These calculated values have been blurred a little, so none is exact.

Going by approximate r2SCAN+rVV10 with HSE06 band edges, the VBO (WS₂ relative to MoTeSe) for a bilayer with MoTeSe on top of WS₂ (remark: this method failed a lab check: barrier for holes) should be about -0.26 eV.
According to approximate PBE0, the transition level ε(0/-1) measured from the VBM for Ga replacing Zr (GaZr) in monoclinic zirconium oxide equals about 0.9 eV.
At the approximate HSE06 hybrid DFT level, the segregation energy E_seg from the GaAs interior for Be replacing Ga or In at the interface of In₀.₂₅Ga₀.₇₅As grown on GaAs(001) (at a coverage of 1.56 × 10¹⁴ atoms cm⁻²) is -0.06 eV.
The approximate HSE06 hybrid DFT segregation energy E_seg from the Si₀.₂₅Ge₀.₇₅ interior for Te_Ge or Te_Si at the Ge/Si₀.₂₅Ge₀.₇₅(001) heterointerface (at a coverage of 1.59 × 10¹⁴ atoms cm⁻²) (remark: the alloy is an ordered stand-in) is -0.06 eV.
In approximate HSE06 hybrid DFT, the E_bind for neutral defects (positive = bound) associated with a pair made of S replacing N and a missing B atom (SN–VB) in boron nitride (BN) (F-43m, no. 216) (remark: S_N–v_B(0) has rearranged away from the named sites) is about 8.1 eV.
For a pair made of C replacing Al and a native O interstitial (C_Al–Oᵢ) in sapphire (aluminium oxide), approximate HSE06 hybrid DFT gives the E_bind for (C_Al-Oᵢ)⁺¹ from C_Al⁺¹ + Oᵢ⁰ (positive = bound) as 1.24 eV.
In the case of RbNdS₂ (0001) with an YVO₄ (100) overlayer (remark: 4f levels left out), the VBO (YVO₄ relative to RbNdS₂) from approximate r2SCAN+rVV10 with HSE06 band edges is about -4.25 eV.
Checked the approximate r2SCAN meta-GGA interfacial segregation energy (Si bulk reference) for Cu as an interstitial at the interface of Si0.5Ge0.5 on Si(110) (1.19×10¹⁴ per cm²) (remark: the alloy is an ordered stand-in) and got about -0.01 eV.
